Estimates for ideal, clean interfaces

We ran ML-predicted r²SCAN+rVV10 on Fm-3m DyH2(111) on P63/mmc Zr(0001) and found that its work of separation per unit area is 2.23 J/m².
We ran ML-predicted r²SCAN+rVV10 on a film of pyrite-type PdSb2(110) on α-MoB(001) and found that its work of separation per unit area is 2.43 J/m².
We ran ML-predicted r²SCAN+rVV10 on a film of body-centered tetragonal In(101) on C15 MgCu2(100) and found that its work of separation per unit area is 2.04 J/m².
We ran ML-predicted r²SCAN+rVV10 on Pm-3m LaB6(111) on Fm-3m LaMg3(111) and found that its work of separation per unit area is 1.79 J/m².
We ran ML-predicted r²SCAN+rVV10 on Au(111) on a LaInO3(001) substrate (remark: this method failed a lab check: a work of adhesion's change between two substrates) and found that its interface separation energy is 0.92 J/m².
We ran ML-predicted r²SCAN+rVV10 on a film of antifluorite Mg2Si(110) on monoclinic Cu2SiSe3(010) and found that its work of separation per unit area is 1.06 J/m².
We ran ML-predicted r²SCAN+rVV10 on a film of tetragonal Hf5Te4(100) on monoclinic InTaO4(110) (remark: this method failed a lab check: work of separation) and found that its work of separation per unit area is 1.73 J/m².
We ran ML-predicted r²SCAN+rVV10 on a film of hexagonal Hf(0001) on orthorhombic TiSi(001) and found that its work of separation per unit area is 3.47 J/m².
We ran ML-predicted r²SCAN+rVV10 on Fm-3m Fe3Al(110) on P42/mnm SnO2(110) (remark: this method failed a lab check: work of separation) and found that its work of separation per unit area is 2.39 J/m².
When a film of hexagonal NiSb(0001) on cubic SrCl2(110) is calculated with ML-predicted r²SCAN+rVV10 (remark: this method failed a lab check: work of separation), the work of separation per unit area is 1.03 J/m².
When a film of cubic TmMg(100) on bcc Cr(111) is calculated with ML-predicted r²SCAN+rVV10, the work of separation per unit area is 2.95 J/m².
We ran ML-predicted r²SCAN+rVV10 on a film of D022 NbGa3(101) on monoclinic NbAs2(001) and found that its work of separation per unit area is 2.6 J/m².
We ran ML-predicted r²SCAN+rVV10 on a film of hexagonal CrSb(10-10) on orthorhombic Cu3Sn(021) and found that its work of separation per unit area is 1.78 J/m².
When Pa-3 CuS2(110) on Pm-3m ZrRu(100) is calculated with ML-predicted r²SCAN+rVV10, the work of separation per unit area is 5.29 J/m².
We ran ML-predicted r²SCAN+rVV10 on a film of tetragonal CoSn2(110) on fcc Au(100) and found that its work of separation per unit area is 2.03 J/m².
When La(001) on a LiF(001) substrate is calculated with ML-predicted r²SCAN+rVV10 (remark: this method failed a lab check: a work of adhesion's change between two substrates), the interface separation energy is 0.28 J/m².